| compound | symmetry | theory | predicted lowest direct bandgap [eV] |
|---|---|---|---|
| C17H16O4S2 | C2/c | ML-r²SCAN+rVV10 | 3.10 |
| PuYRb2Se4 | P2/m | ML-r²SCAN+rVV10 | 0.82 |
| ScAl7Sn9N20 | C2/m | ML-r2SCAN | 2.09 |
| Cd3Li2SeBr14 | P-1 | ML-HSE06 | 1.79 |
| CaBi2S4 | Cmcm | ML-HSE06+D3 | 1.59 |
| Lu4SiO8 | P-4m2 | ML-HSE06 | 5.61 |
| KCsTeF6 | P3 | ML-r2SCAN | 5.42 |
| SiCO4 | P4_332 | ML-r²SCAN+rVV10 | 6.90 |